# Output of a DFT surrogate (not first-principles results)

crystal; functional; remark; conduction band offset (second layer relative to the first layer) [eV]
GaAs1−xPx (x = 0.6875)/Al0.375Ga0.625As0.875Sb0.125 interface on GaAs(001); ML-HSE06 + SOC; this method failed a lab check; 0.12
InAs1−xSbx (x = 0.0625)/CdxMg1−xSe (x = 0.8125) interface on InP0.5625Sb0.4375(001); ML-HSE06 + SOC; this method failed a lab check; 0.53
ZnO/AlxGa1−xN (x = 0.875) interface on ZnO(0001); ML-HSE06 + SOC; this method failed a lab check; 1.42
In0.5Al0.0625Ga0.4375As/GaAs1−xSbx (x = 0.5625) interface on InP(110); ML-HSE06 + SOC; this method failed a lab check; 0.44
InAs0.375P0.625/AlP on InP(110); ML-HSE06 + SOC; this method failed a lab check; 0.16
InxGa1−xSb (x = 0.3125)/In0.4375Al0.5625As0.6875Sb0.3125 interface on In0.9375Al0.0625P(001); ML-HSE06 + SOC; this method failed a lab check; 0.04
InxGa1−xAs (x = 0.875)/GaAs interface on AlSb(001); ML-HSE06 + SOC; this method failed a lab check; 0.17
GaAs/In0.0625Al0.25Ga0.6875As0.5P0.5 interface on Si0.5625Ge0.4375(001); ML-HSE06 + SOC; this method failed a lab check; 0.17
In0.1875Al0.0625Ga0.75Sb/MgSe1−xTex (x = 0.0625) interface on In0.32Ga0.68As(110); ML-HSE06 + SOC; this method failed a lab check; 0.38
InxAl1−xP (x = 0.9375)/In0.6875Al0.3125As0.5P0.5 interface on AlAs0.4375Sb0.5625(001); ML-HSE06 + SOC; this method failed a lab check; 0.10
In0.125Ga0.875As0.25Sb0.75/In0.125Ga0.875As0.4375Sb0.5625 interface on Si0.5Ge0.5(001); ML-HSE06 + SOC; this method failed a lab check; 0.00
Al0.0625Ga0.9375As0.8125Sb0.1875/GaAs1−xSbx (x = 0.4375) interface on InP(001); ML-HSE06 + SOC; this method failed a lab check; 0.12